ML-r2SCAN+rVV10 with HSE06 band edges predicts that a V3B4 (001)/Ag3PS4 (010) stack (remark: this method failed a lab check) has an electron barrier of 1.27 eV.

ML-r2SCAN+rVV10 gives a (001) slab of As5 S15 Sc3 Y2 (Pnma, No. 62) an ionization potential of 6.02 eV.

ML-HSE06 + SOC gives the InxGa1−xAs (x = 0.5)/AlAs heterojunction on Si0.75Ge0.25(001) (remark: this method failed a lab check) an electron barrier from the first layer into the second of 0.29 eV.

ML-r2SCAN+U predicts that Ba2TiWO6 (P-1) has a shear modulus of 85 GPa.

ML-r2SCAN+rVV10 predicts that amorphous Si66B19Al15 oxide (remark: a learned potential made the glass) has a Young's modulus of 60 GPa.

ML-r2SCAN+rVV10 predicts that As1 Ba4 O1 P1 (Cmcm, No. 63) has a hole mass of 0.45 m_e.

ML-PBEsol + SOC gives Nb7 Re3 Si14 (Imm2, No. 44) a resistivity at 300 K of 76 μΩ cm.

ML-r2SCAN+D3 predicts that amorphous antimony-tellurium (75 at.% Sb and 25 at.% Te) (remark: a learned potential made the glass) has a formation energy of 0.01 eV/atom.

an ML model of a learned potential gives a-Sc0.44Si0.32Ta0.24O1.9 a density of 4.37 g/cm³.

ML-r2SCAN+rVV10 predicts that a film of Al (001) on Pd2Si (10−11) (remark: this method failed a lab check) has a work of separation of 2.57 J/m².

ML-r2SCAN+rVV10 gives the Hg_Cu–Cu_Hg double antisite in Cu1 Hg3 Te4 (I-42m, No. 121) (charge: 0) an energy to exchange two nearby atoms of 0.07 eV.

ML-r2SCAN+rVV10 predicts that amorphous yttrium zirconium oxynitride (Y0.94Zr0.06O0.765N0.51) (remark: a learned potential made the glass) has a Young's modulus of 106 GPa.

ML-r²SCAN predicts that Al2Ni4O7F7 (C2/m) has a shear modulus of 57 GPa.

ML-r2SCAN+rVV10 gives the (010) surface of Ta3AsO6 (Pc) an ionization potential of 5.88 eV.

ML-r²SCAN predicts that Hf1 Mg2 O4 (P212121, No. 19) has an electronic permittivity of 3.55.

ML-r²SCAN gives Ca1 Cd1 O7 V2 (P-6m2, No. 187) a static permittivity of 10.1.